Surrogate-model predictions

formula	theory	remark	work of separation W_sep [J/m2]
nickel oxide (100) covered by copper germanium telluride (010)	ML-estimated r2SCAN+rVV10	this method failed a lab check: work of separation	0.68
BaCu₂Se₂ (001) covered by scandium(III) sulfide (001)	ML-estimated r2SCAN+rVV10	-	1.07
gallium selenide (0001) (P6₃/mmc) covered by potassium (110)	ML-estimated r2SCAN+rVV10	this method failed a lab check: work of separation	0.51
P6/mmm ScB2(10-11) on Im-3m Cr(100)	ML-estimated r2SCAN+rVV10	-	3.52
P21/c LaTaO4(100) on P-43m Cu3TaS4(110)	ML-estimated r2SCAN+rVV10	-	0.91
C2/m Hf2Te(100) on Pm-3m PdCu3(110)	ML-estimated r2SCAN+rVV10	-	2.57
iron platinum (100) covered by LuMg (111)	ML-estimated r2SCAN+rVV10	-	4.17
SrAu₂O₄ (100) covered by LaCu₂ (101̄1)	ML-estimated r2SCAN+rVV10	this method failed a lab check: work of separation	4.17
sodium sulfide (111) covered by Co₂AlSi₂ (0001)	ML-estimated r2SCAN+rVV10	this method failed a lab check: work of separation	0.44
tribarium silicate (112) covered by calcium titanate (100)	ML-estimated r2SCAN+rVV10	-	0.65
HoNiSb (110) covered by calcium bromide (110)	ML-estimated r2SCAN+rVV10	-	0.62
Pm-3m YB6(110) on R-3m BaTiF6(01-12)	ML-estimated r2SCAN+rVV10	this method failed a lab check: work of separation	1.11
InGaP₂ (100) [zincblende (110)] covered by tantalum disulfide (0001)	ML-estimated r2SCAN+rVV10	this method failed a lab check: work of separation	0.45
strontium tungstate (001) covered by sodium chloride (100)	ML-estimated r2SCAN+rVV10	-	0.61
zinc silicon arsenide (110) covered by TiW (110) [bcc (110)]	ML-estimated r2SCAN+rVV10	this method failed a lab check: work of separation	2.9
P4/mmm CoPt(100) on R-3c GaF3(01-12)	ML-estimated r2SCAN+rVV10	this method failed a lab check: work of separation	0.75
lanthanum tristannide (111) covered by NdMg₂ (111)	ML-estimated r2SCAN+rVV10	-	1.82
R-3m CaCN2(01-12) on I4/mmm Ba2HfS4(001)	ML-estimated r2SCAN+rVV10	-	0.48
tungsten disilicide (001) covered by diplatinum silicide (100)	ML-estimated r2SCAN+rVV10	-	3.06
dihafnium silicide (101) covered by zirconium monogermanide (001)	ML-estimated r2SCAN+rVV10	-	2.91
hafnium diselenide (0001) covered by Ti₅Al₂C₃ (0001)	ML-estimated r2SCAN+rVV10	this method failed a lab check: work of separation	2
Ba₂ZnAs₂ (110) covered by Ti₂AlC (0001)	ML-estimated r2SCAN+rVV10	this method failed a lab check: work of separation	1.49
cobalt distannide (110) covered by PdCoO₂ (011̄2)	ML-estimated r2SCAN+rVV10	-	1.63
dinickel silicide (100) covered by Sr₃SnO (110)	ML-estimated r2SCAN+rVV10	-	1.84
platinum diphosphide (100) covered by Bi₂OS₂ (001)	ML-estimated r2SCAN+rVV10	-	1.06
barium hydride (100) covered by CuAl (001)	ML-estimated r2SCAN+rVV10	this method failed a lab check: work of separation	1.45
R-3c Ni3C(10-14) on P63/mmc Be(0001)	ML-estimated r2SCAN+rVV10	-	4.23
potassium (110)/lithium chloride (110) interface	ML-estimated r2SCAN+rVV10	this method failed a lab check: a work of adhesion's change between two substrates	0.33
SrAg₅ (0001) covered by palladium (111)	ML-estimated r2SCAN+rVV10	-	3.09
SrTl (110) covered by TbMg (100)	ML-estimated r2SCAN+rVV10	-	1.64
silver metasilicate (010) covered by Co₂AlSi₂ (112̄0)	ML-estimated r2SCAN+rVV10	this method failed a lab check: work of separation	2.14
Cmcm CaSO4(010) on Fmmm Cs2P3(001)	ML-estimated r2SCAN+rVV10	-	0.31